Crystal & Method & Remark & Mass density [g/cm³] \\
\hline
amorphous Al2O3–GeO2–HfO2 (38.9 mol% Al2O3, 30.6 mol% GeO2, 30.6 mol% HfO2) & ML-r2SCAN+rVV10 & a learned potential made the glass & 5.15 \\
amorphous Ta2O5–ZrO2–TiO2 (46 mol% Ta2O5, 40.9 mol% ZrO2, 13.1 mol% TiO2) & ML-r2SCAN+rVV10 & a learned potential made the glass & 6.86 \\
amorphous Sr44Ni42Si14 oxynitride with 22% N & ML-r2SCAN+rVV10 & a learned potential made the glass & 4.55 \\
amorphous Al0.6Ca0.23Ba0.17O0.52N0.52 & ML-r2SCAN+rVV10 & a learned potential made the glass & 3.62 \\
amorphous Si0.57B0.3Al0.13O1.3N0.32 & ML-r2SCAN+rVV10 & a learned potential made the glass & 2.30 \\
Zr59Hf17Au11B13 glass (at.%) & ML-r2SCAN & a learned potential made the glass & 8.89 \\
amorphous TiO2–Bi2O3–HfO2 (82.4 mol% TiO2, 7 mol% Bi2O3, 10.7 mol% HfO2) & ML-r2SCAN+rVV10 & a learned potential made the glass & 5.36 \\
amorphous Sn45Ge7As29Sb19 (at.%) & ML-r2SCAN+rVV10 & a learned potential made the glass & 6.05 \\
amorphous ZnO–In2O3–HfO2–SnO2 (77.8 mol% ZnO, 8.1 mol% In2O3, 7.6 mol% HfO2, 6.5 mol% SnO2) & ML-r2SCAN+rVV10 & a learned potential made the glass & 6.32 \\
amorphous Hf65Mg29Co6 oxynitride with 46% N & ML-r2SCAN+rVV10 & a learned potential made the glass & 8.28 \\
amorphous Ag15Te85 (at.%) & ML-r2SCAN+rVV10 & a learned potential made the glass & 6.37 \\
amorphous In2O3–SiO2 (47.1 mol% In2O3, 52.9 mol% SiO2) & ML-r2SCAN+rVV10 & a learned potential made the glass & 5.25 \\
amorphous SiO2–La2O3 (67.5 mol% SiO2, 32.5 mol% La2O3) & ML-r2SCAN+rVV10 & a learned potential made the glass & 4.62 \\
amorphous Ta2O5–TiO2–SiO2 (49.3 mol% Ta2O5, 37.3 mol% TiO2, 13.4 mol% SiO2) & ML-r2SCAN+rVV10 & a learned potential made the glass & 6.35 \\
amorphous Ge8Te87Se5 & ML-r2SCAN+rVV10 & a learned potential made the glass & 5.57 \\
amorphous HfO2–TiO2–ZrO2–Al2O3 (47.9 mol% HfO2, 33 mol% TiO2, 12.8 mol% ZrO2, 6.4 mol% Al2O3) & ML-r2SCAN+rVV10 & a learned potential made the glass & 6.74 \\
amorphous GeO2–SnO2–ZnO (46 mol% GeO2, 41 mol% SnO2, 13 mol% ZnO) & ML-r2SCAN+rVV10 & a learned potential made the glass & 5.38 \\
amorphous Si0.6B0.25Al0.15O0.98N0.55 & ML-r2SCAN+rVV10 & a learned potential made the glass & 2.50 \\
amorphous Ga29Ge36Se35 (at.%) & ML-r2SCAN+rVV10 & a learned potential made the glass & 5.02 \\
amorphous Al64Ta24Ti12 oxide & ML-r2SCAN+rVV10 & a learned potential made the glass & 4.86 \\
amorphous Si74Al14Ge12 oxide & ML-r2SCAN+rVV10 & a learned potential made the glass & 2.45 \\
amorphous SiO2–BaO–B2O3 (59.7 mol% SiO2, 29.8 mol% BaO, 10.5 mol% B2O3) & ML-r2SCAN+rVV10 & a learned potential made the glass & 3.36 \\
Mo42Cu40Al18 glass (at.%) & ML-r2SCAN & a learned potential made the glass & 8.34 \\
amorphous Sc2O3–Ta2O5–Y2O3 (47 mol% Sc2O3, 33 mol% Ta2O5, 20 mol% Y2O3) & ML-r2SCAN+rVV10 & a learned potential made the glass & 5.95 \\
amorphous Al0.77Y0.17Si0.06O0.69N0.56 & ML-r2SCAN+rVV10 & a learned potential made the glass & 3.53 \\
amorphous Si91Al9 oxide & ML-r2SCAN+rVV10 & a learned potential made the glass & 2.25 \\
Co71Ti12P17 glass (at.%) & ML-r2SCAN & a learned potential made the glass & 7.68 \\
amorphous Fe70P19Hf11 & ML-r2SCAN & a learned potential made the glass & 8.37 \\
amorphous Sb14P11Te33Se42 (at.%) & ML-r2SCAN+rVV10 & a learned potential made the glass & 4.99 \\
amorphous Ti56Nb26La18 oxide & ML-r2SCAN+rVV10 & a learned potential made the glass & 4.67 \\
amorphous Al2O3–SiO2–ZrO2 (40.8 mol% Al2O3, 38 mol% SiO2, 21.1 mol% ZrO2) & ML-r2SCAN+rVV10 & a learned potential made the glass & 3.29 \\
amorphous ScO0.77N0.49 & ML-r2SCAN+rVV10 & a learned potential made the glass & 3.82 \\